Estimated by a model fitted to DFT

{"compound": "3C-SiC", "space_group": "F-43m", "system": "B on C's site next to interstitial Fe", "method": "estimated hybrid DFT (HSE06)", "E_bind (neutral pair from neutral constituents, isolated defects minus complex) [eV]": 2.41}
{"compound": "rock-salt MgO", "system": "complex of a Mn atom occupying a Mg lattice site and a N atom occupying an O lattice site", "method": "ML-estimated hybrid DFT (HSE06)", "E_bind (EF at the CBM, isolated defects minus complex) [eV]": -0.16}